{"compound": "Pd(111)/ZrS2 monolayer junction", "method": "ML-r2SCAN+rVV10 with HSE06 band edges", "remark": "this method failed a lab check", "n-type Schottky barrier [eV]": 0.62}
{"compound": "1T-TaSe2/BiOCl monolayer junction", "method": "ML-r2SCAN+rVV10 with HSE06 band edges", "remark": "this method failed a lab check", "n-type Schottky barrier [eV]": 0.37}
{"compound": "monolayer Bi2Te3 on Pd(100)", "method": "ML-r2SCAN+rVV10 with HSE06 band edges", "remark": "this method failed a lab check", "n-type Schottky barrier [eV]": -0.38}
{"compound": "HfN(100)/MoSSe monolayer (Se side down) junction", "method": "ML-r2SCAN+rVV10 with HSE06 band edges", "remark": "this method failed a lab check", "n-type Schottky barrier [eV]": 0.40}
{"compound": "Ta(100)/WSi2N4 monolayer junction", "method": "ML-r2SCAN+rVV10 with HSE06 band edges", "remark": "this method failed a lab check", "n-type Schottky barrier [eV]": 0.24}
{"compound": "monolayer WSi2N4 on Ru(11-20)", "method": "ML-r2SCAN+rVV10 with HSE06 band edges", "remark": "this method failed a lab check", "n-type Schottky barrier [eV]": 0.57}
{"compound": "MoSi2(110)/PtSe2 monolayer junction", "method": "ML-r2SCAN+rVV10 with HSE06 band edges", "remark": "this method failed a lab check", "n-type Schottky barrier [eV]": 0.85}
{"compound": "Pt3Sn(111)/Sb2Te3 monolayer junction", "method": "ML-r2SCAN+rVV10 with HSE06 band edges", "remark": "this method failed a lab check", "n-type Schottky barrier [eV]": -0.02}
{"compound": "Zn(10-10)/arsenene monolayer junction", "method": "ML-r2SCAN+rVV10 with HSE06 band edges", "remark": "this method failed a lab check", "n-type Schottky barrier [eV]": 0.74}
{"compound": "Fe(110)/GeSe monolayer junction", "method": "ML-r2SCAN+rVV10 with HSE06 band edges", "remark": "this method failed a lab check", "n-type Schottky barrier [eV]": 1.00}
{"compound": "In(101)/PtTe2 monolayer junction", "method": "ML-r2SCAN+rVV10 with HSE06 band edges", "remark": "this method failed a lab check", "n-type Schottky barrier [eV]": 0.60}
{"compound": "monolayer WSi2N4 on Au(111)", "method": "ML-r2SCAN+rVV10 with HSE06 band edges", "remark": "this method failed a lab check", "n-type Schottky barrier [eV]": 1.56}